# Predictions of a model fitted to DFT for materials that may not exist (not calculations)

Calculations on I41md TaAs(103) on Fm-3m NaF(100) with ML-r²SCAN+rVV10 (remark: this method failed a lab check) yield a work per unit area to separate the interface into two free surfaces of 0.33 J m⁻².
Calculations on filled skutterudite NdFe4P12 with ML-r²SCAN yield a shear modulus of 134 GPa.